Estimates, from a fitted model

For each compound: ML-estimated volume per atom [Å³ per atom]; ML-estimated shear modulus [GPa]; ML-estimated hardness [GPa]; ML-estimated melting point T_m [kelvins]; ML-estimated volume modulus [GPa]
tetragonal Sn4Ni (I4/m, tetragonal) 22.2 30.2 2.3 731 74
Fe4CSF6 13.03 28.4 3.3 1103 74
LaV2RuO6 11.16 67 10 1839 166
Cs2PC6Br2Cl3O 25.2 4.64 1.3 559 9.8
Rb2Na3Tb3SO10 15.32 34.9 4.0 1469 70
Cs2PbI6 45.8 5.3 0.51 774 10.5
GdSiPd3 16.77 48.2 4.7 1584 129
hexagonal GdB2Ir3 (P6/mmm, hexagonal) 13.36 124 14 2414 249
Lu(HO)3 8.47 36.2 4.0 987 76
SiAs2H18C6O2F4 10.32 4.97 1.3 307 9.8
PAuSe4 28.3 8.5 1.1 657 14.9
Mg2H4Fe 9.20 47.2 4.2 1045 69
SmAl4Co6 13.64 79 9 1622 139
LiCuRuPb3O8 13.07 37.0 4.4 1120 81
K2NaMo0.95In0.05F6 15.31 21.4 1.7 1101 45.8
RbCuF3 14.40 26.7 2.3 1055 48.5
Ba2LuVO6 14.72 72 9 2310 125
KPb2F5 17.44 17.0 1.0 943 31.1
BCu3Mn4O12 9.24 83 12 1472 197
Ba4Ge6O19 15.61 34.6 5.2 1436 72
Sr2YbVO6 14.03 56 7.6 2222 117
Pr3Si2S8F 21.8 28.4 3.7 1514 60
TcC2Br2NO3 20.1 8.1 2.3 590 12.0
Zn2WCl2O3 18.19 21.3 3.7 1154 39.9
GdPd0.8Te0.2 23.4 24.8 2.6 1592 75
Cd4Si3Be3SO12 12.65 48.8 6.8 1748 122
Al2F2O4Pd 10.16 89 12 1455 129
BaCrAgAsP2 21.2 39.0 4.6 1326 63
orthorhombic Si2Pt2Rh (Immm, orthorhombic) 14.15 78 8 1550 217
TmGePt 18.63 57 5.5 1955 140
La3AuO 24.9 29.8 2.7 1568 75
Gd3FeAlS7 20.7 31.2 3.8 1666 68